{"compound": "hexagonal WSe2(0001)/orthorhombic AlInN2(010) [wurtzite (10-10)]", "method": "ML-r²SCAN+rVV10 with HSE06 band edges", "valence band offset (WSe2 relative to AlInN2) [eV]": 0.58}
{"compound": "non-crystalline Sn13.8Mg11.5In9.5Al4.7O60.5", "method": "ML-r²SCAN+rVV10", "remark": "a learned potential made the glass", "modulus of elasticity in tension [GPa]": 125}
{"compound": "La3SbSe4Sr", "space_group": "R3, no. 146", "method": "ML-HSE06, on the structure from HSEsol", "optical dielectric constant ε∞ calculated with HSE06": 8.1}
{"compound": "BiCoO7Si2", "space_group": "P1, no. 1", "method": "ML-r²SCAN+U", "rigidity modulus [GPa]": 38.6}
{"compound": "B2 TlCl(110)/tetragonal Si3Ge(112) [diamond structure (110)]", "method": "ML-r²SCAN+rVV10 with HSE06 band edges", "valence band offset (TlCl relative to Si3Ge) [eV]": -2.00}
{"compound": "Ba8CuSn16Rh12Au3", "space_group": "R3m", "system": "(0001) surface", "method": "ML-r2SCAN", "work function Φ [eV]": 2.77}
{"compound": "CuHoSTe", "space_group": "P3m1, no. 156", "method": "ML-HSE06", "remark": "4f levels left out", "estimated energy band gap [eV]": 1.66}
{"compound": "MgMnSn4", "space_group": "I4/mcm, no. 140", "method": "ML-r2SCAN", "ρ(300 K) [μΩ cm]": 57}
{"compound": "GaAs0.3125P0.6875/AlAs on GaAs0.4375P0.5625(001)", "method": "ML-HSE06 + spin-orbit coupling", "remark": "this method failed a lab check", "valence band offset (GaAs0.3125P0.6875 relative to AlAs) [eV]": 0.18}
{"compound": "GeS4Sc2", "space_group": "Pnma, no. 62", "system": "(101) face, from the bulk band edges", "method": "ML-r2SCAN", "E_vac − E_VBM [eV]": 5.66}
{"compound": "As2OSe2", "space_group": "P-1, no. 2", "system": "(10-1) face", "method": "ML-r²SCAN+D4", "E_vac − E_VBM [eV]": 5.52}
{"compound": "CsH3Sr", "space_group": "Pm-3m, no. 221", "method": "ML-r²SCAN+rVV10", "estimated energy band gap [eV]": 3.27}
{"compound": "Mg2TiO4", "space_group": "I-43m", "method": "ML-r2SCAN", "average linear thermal expansion coefficient at room temperature [ppm/°C]": 5.9}
{"compound": "Al4Cu4Er12RuY", "space_group": "Cmcm, no. 63", "method": "ML-PBEsol", "incompressibility [GPa]": 69}
{"compound": "Cd3Zn on an amorphous HfO2 substrate", "method": "ML-r2SCAN", "remark": "a learned potential made the glass; this method failed a lab check", "effective work function [eV]": 3.81}
{"compound": "SrSnO3/LaGaO3 heterojunction, pseudomorphic on Sr0.5Pb0.5TiO3(001)", "method": "an ML model of a dielectric-dependent hybrid + spin-orbit coupling", "remark": "this method failed a lab check", "valence band offset (SrSnO3 relative to LaGaO3) [eV]": -0.67}
{"compound": "Mn2FeRuO6", "space_group": "R-3", "method": "ML-r²SCAN+U", "incompressibility [GPa]": 187}
{"compound": "CaHfO3/La0.5Bi0.5ScO3 on BaZrO3(001)", "method": "an ML model of a dielectric-dependent hybrid + spin-orbit coupling", "remark": "this method failed a lab check", "conduction band offset (La0.5Bi0.5ScO3 relative to CaHfO3) [eV]": -1.53}
{"compound": "non-crystalline Nb14.3Ti8.3Ta7.1O70.2", "method": "ML-r2SCAN", "remark": "a learned potential made the glass", "static relative permittivity εr": 24.2}
{"compound": "Te4Zn2Zr", "space_group": "I-42m, no. 121", "method": "ML-r²SCAN+rVV10", "remark": "without LO-TO splitting", "maximum zone-center phonon frequency (no LO-TO splitting) [cm-1]": 227}
{"compound": "FeGaNiRh", "space_group": "Cmcm, no. 63", "method": "ML-r2SCAN", "ρ(300 K) [μΩ cm]": 10.2}
{"compound": "BrCe2Co2", "space_group": "P63/mmc, no. 194", "system": "(0001) face", "method": "ML-r²SCAN+rVV10", "γ_surf [J m⁻²]": 0.50}
{"compound": "Ta12WO33", "space_group": "C2", "method": "ML-HSE06", "high-frequency dielectric constant ε∞": 4.31}
{"compound": "Sr5Ge3 on InGaP2(110)", "method": "ML-r2SCAN", "γ_int [J m⁻²]": -0.47}
{"compound": "Bi4Mg2O18Si5", "space_group": "Cccm, no. 66", "method": "ML-r2SCAN", "rigidity modulus [GPa]": 48.9}
{"compound": "FeGe3O18Sc4Ti2", "space_group": "I-43d, no. 220", "method": "ML-r2SCAN", "rigidity modulus [GPa]": 59}
{"compound": "ordered Cd0.25Zn0.75Se", "space_group": "P-4m2, no. 115", "system": "neodymium on the cadmium site", "method": "ML-r²SCAN+rVV10 with HSE06 band edges", "remark": "further charges may be stable; 4f levels left out", "(+/0) CTL above the VBM [eV]": 2.08}
{"compound": "SrHfO3/BaSnO3 on GdScO3(001)", "method": "an ML model of a dielectric-dependent hybrid + spin-orbit coupling", "remark": "this method failed a lab check", "valence band offset (SrHfO3 relative to BaSnO3) [eV]": 0.26}
{"compound": "CrNbTe4", "space_group": "P2/m, no. 10", "method": "ML-r²SCAN+rVV10", "rigidity modulus [GPa]": 17.5}
{"compound": "Al4InGa2Ru5", "space_group": "Immm", "method": "ML-r2SCAN", "plasma energy [eV]": 3.83}
{"compound": "AgGaS2", "space_group": "I-42d", "system": "Ag migration by the vacancy mechanism, charge: 1, path: the easiest", "method": "ML-r²SCAN+rVV10 on a learned potential's paths", "migration barrier [eV]": 0.51}
{"compound": "ScN(001) covered by TiN(001)", "method": "ML-r²SCAN+rVV10", "remark": "this method failed a lab check", "separation work [J m⁻²]": 0.83}